Mg₂In₂SeS₄ [P-3m1] / ML-r²SCAN+rVV10 / average LTC at room temperature excluding isotope scattering, from r2SCAN Boltzmann transport calculations: 6.3 W m-1 K-1
BaMg2CdO4 [I-42m] / ML-r2SCAN / average LTC at room temperature excluding isotope scattering, from r2SCAN Boltzmann transport calculations: 5.5 W m-1 K-1
ThOSe [P4/nmm], evaluated at temperature T = 300 K / ML-r²SCAN+rVV10 / κL (isotopically pure): 8.0 W m-1 K-1
SrZnO2 [Pnma], at 300 K / ML-r2SCAN / κL (isotopically pure): 5.3 W m-1 K-1